Crystal & Symmetry & Theory & Remark & Result \\
\hline
Te-Ga-Si glass (20 at.% Ga and 10 at.% Si, balance Te) & - & ML-r2SCAN with HSE06's shift & a learned potential made the glass; this method failed a lab check & estimated Tauc gap 0.85 eV \\
Ba5 In2 Ni5 Pd3 & P$\bar{6}$m2, No. 187 & ML-DFT-r2SCAN & - & bulk modulus 47.9 GPa \\